# Neural-network predictions (not first-principles results)

Crystal	Symmetry	Case	Theory	Remark	Result
Pb2PF10H	P21/c	-	ML-HSE	-	predicted band gap 6.95 eV
PuAs	Fm-3m	(111) surface	ML-r2SCAN+rVV10	-	surface energy 1.77 J/m2
AuCu on InAlP2(001)	-	-	ML-r²SCAN	-	interface energy 0.66 J/m²
a-SiO2/(Cs,Ga)Ox/a-HfO2 (Cs:Ga = 75:25 in the interlayer)	-	-	ML-r²SCAN	a learned potential made the glass; this method failed a lab check; the HfO2 is largely crystalline	threshold shift -1.750 V